Machine-learning estimates, not calculations

GaN [P63mc], As migration by the vacancy mechanism, wurtzite, on N's site, paired with a vacancy of N, charge -1 by ML-estimated r2SCAN -> kinetic barrier to long-range diffusion 4.39 eV